Output of a DFT surrogate for real and hypothetical materials

When a neutral vacant C site in Zn2O(CN2) in No. 31 (C-rich conditions) is calculated with ML-r²SCAN, the formation energy is 3.5 eV.
When a neutral vacant Se site in Mg2ZnSe2S in No. 4 (Se-rich conditions) is calculated with ML-r2SCAN+rVV10, the formation energy is 4.2 eV.
We ran ML-r2SCAN+rVV10 on a neutral vacant Se site in Al4Ga2Bi3Se3 in No. 141 (Se-rich conditions) and found that its formation energy is 3.3 eV.
When a neutral vacant Sr site in SrNi6Zn6 in No. 71 (Sr-rich conditions) is calculated with ML-r²SCAN, the formation energy is 2.2 eV.
We ran ML-r2SCAN+rVV10 on a neutral vacant Te site in MnTe in No. 62 (Te-rich conditions) and found that its formation energy is 3.4 eV.
We ran ML-r²SCAN on a neutral Ir vacancy in SmIrGa in Pnma (Ir-rich) and found that its formation energy is 1.8 eV.
When a neutral vacant Sr site in Sr3Mn2S4 in No. 15 (Sr-rich conditions) is calculated with ML-r2SCAN+rVV10, the formation energy is 3.8 eV.
We ran ML-DFT-LDA on a neutral vacant N site in Zn6Al5N9 in No. 166 (N-rich conditions) and found that its formation energy is 1.4 eV.
We ran ML-r²SCAN on a neutral vacant Y site in YIn2 in No. 65 (Y-rich conditions) and found that its formation energy is 2.1 eV.
When a neutral vacant Se site in Na2Ba2USe2S4 in No. 2 (Se-rich conditions) is calculated with ML-r²SCAN, the formation energy is 1.6 eV.
When a neutral vacant Te site in Sc2BiTe in No. 57 (Te-rich conditions) is calculated with ML-r2SCAN+D4, the formation energy is 4.2 eV.
When a neutral vacant Ni site in WC2Ni3Pd3 in No. 59 (Ni-rich conditions) is calculated with ML-r²SCAN, the formation energy is 1.3 eV.
We ran ML-r²SCAN on a neutral vacant Sr site in Sr3Rh4Sn4 in No. 71 (Sr-rich conditions) and found that its formation energy is 3.1 eV.
When a neutral N vacancy in CuY19SnGa19N40 in P1 (N-rich) is calculated with ML-r²SCAN, the formation energy is 0.0 eV.
We ran ML-r²SCAN on a neutral O vacancy in Ba2Nb2O5N in P4/mmm (O-rich) and found that its formation energy is 6.2 eV.
We ran ML-r²SCAN on a neutral vacant Cd site in CdMnGa4S8 in No. 81 (Cd-rich conditions) and found that its formation energy is 3.7 eV.